Crystal & Symmetry & Theory & Modulus of rigidity (G) [GPa] \\
\hline
Ag4 Ba1 Ge1 Si1 Sr1 & P-6m2 & ML-DFT-r2SCAN & 23.7 \\
Co7 Cr7 O48 Sb8 Sn1 Tl1 & P1 & ML-r2SCAN+U & 90 \\
Cu3 Li1 O8 P4 Y8 & P63mc & ML-DFT-r2SCAN & 66 \\
Au1 Rh2 Ti3 & P4/mmm & ML-DFT-r2SCAN & 57 \\
In1 N3 Sr3 & P63/m & ML-DFT-r2SCAN & 36.8 \\
S20 Sc21 Se4 Y7 & Cmcm & ML-DFT-PBEsol & 56 \\
Al9 Ca1 Hg3 Sn5 & P2/m & ML-DFT-r2SCAN & 19.5 \\
Ba16 Ge1 Hf7 O32 & P4/mmm & ML-DFT-r2SCAN & 64 \\
ZrAgPt2 & P4/nmm & ML-DFT-r2SCAN & 64 \\
Mn3 Nb1 Ni12 & P4/mmm & ML-DFT-r2SCAN & 100 \\
In1 Pt9 Sc2 & P4/mmm & ML-DFT-r2SCAN & 86 \\
Br4 Ra1 Sr1 & R-3m & ML-r2SCAN+rVV10 & 9.8 \\